A fitted model's guesses (not simulated directly).

ML-r2SCAN+rVV10 run on non-crystalline Si15.9Ta14Ga1.2O68.8 (remark: a learned potential made the glass) finished: E = 71 GPa
ML-r2SCAN+rVV10 run on amorphous Ge34Si29Sb9Te28 (remark: a learned potential made the glass) finished: E = 47.8 GPa
ML-r2SCAN+rVV10 run on amorphous Hf74Ni26 oxide (remark: a learned potential made the glass) finished: E = 144 GPa
ML-r2SCAN+rVV10 run on non-crystalline In22.3W6.8Al6.8O64.1 (remark: a learned potential made the glass) finished: E = 96 GPa
ML-r2SCAN+rVV10 run on non-crystalline Zr23Y12.4O64.6 (remark: a learned potential made the glass) finished: E = 132 GPa
ML-r²SCAN run on non-crystalline NiMoB (atomic ratio Ni:Mo:B = 29:10:61) (remark: a learned potential made the glass; the modulus is about 15% above a fully relaxed glass's) finished: E = 217 GPa
ML-r2SCAN+rVV10 run on amorphous Ga76Mg24 oxide (remark: a learned potential made the glass) finished: E = 115 GPa
ML-r2SCAN+rVV10 run on non-crystalline Zr32.3Si1O66.7 (remark: a learned potential made the glass) finished: E = 139 GPa